Values estimated by a neural network for materials that may not exist (not calculations)

With ML-r2SCAN+rVV10 with HSE06 band edges, we obtain for a N_S center in Mg3TiS5 (I4/mcm, #140) (in the growth limit that most favours this defect) (remark: further charges may be stable) a formation energy with Fermi level at valence band top (charge +1) of 2.42 eV.